# A fitted model's guesses for known or invented materials (not simulated directly)

| compound | functional | remark | CBO (Ti0.7Ca0.3O1.7 relative to 4H-SiC) [eV] |
|---|---|---|---|
| 4H-SiC–amorphous Ti0.7Ca0.3O1.7 interface | ML-r2SCAN with hybrid band edges | a learned potential made the glass; this method failed a lab check | -0.35 |